Values estimated by a neural network for known or invented materials (not first-principles results):

Crystal & Space group & Functional & Phonon free energy at 200 K [meV per atom] \\
\hline
AlAsO$_4$ & Cmmm, #65 & ML-r²SCAN & 86.9 \\
Al$_3$Lu$_5$O$_{12}$ & I2$_1$2$_1$2$_1$, #24 & ML-r²SCAN & 61.3 \\
Hf$_5$Ge$_3$B & P6$_3$/mcm, #193 & ML-r²SCAN & 11.9 \\
In$_5$W$_2$ & P4/mbm, #127 & ML-r²SCAN & -12.8 \\